Task: estimate the ML-r2SCAN+rVV10 result for Cd(CH4N2S)2(SCN)2 (space group P-1).
Answer: me* 2.65 mₑ